Crystal; Symmetry; Functional; Electronic permittivity
As1 O5 Ra1 Sc1; C2/c; ML-r2SCAN meta-GGA; 3.51
lithium dititanate; C2/m; ML-HSE06 hybrid DFT; 3.96
CsGaS3; P21/c; ML-HSE06 hybrid DFT; 3.69
Bi2 K1 O8 Y3; Cmc2_1; ML-HSE06 hybrid DFT; 4.01
H2 Ni10 O11; P-3m1; ML-HSE06 hybrid DFT; 4.48
Mg1 O5 Sn3; P-42m; ML-HSE06 hybrid DFT; 4.83
C24H30Cl4N4O2; P-1; ML-r²SCAN and r²SCAN+rVV10; 2.99
AgC3O2Bi4H3; Pnma; ML-HSE06 hybrid DFT; 7.89
Na2Zn2TeO6; C2/m; ML-r2SCAN meta-GGA; 3.23
Mn1 Na2 O8 S2; C2/c; ML-HSE06 hybrid DFT; 2.39
DySb3Se6; P21/m; ML-HSE06 hybrid DFT; 11.2
Cs1 Hf6 N1 O11; C2/c; ML-r²SCAN and HSE06; 3.41
zinc phosphorus triselenide; C2/m; ML-r²SCAN and r²SCAN+rVV10; 7.79
Al1 Be2 Br6 F2 Rb1; I2_12_12_1; ML-HSE06 hybrid DFT; 2.55
Cu1 K2 Nb2 O7; P-42_1m; ML-r²SCAN and HSE06; 3.78
LaGd2H3C4N2O8; C2/m; ML-r²SCAN and HSE06; 3.12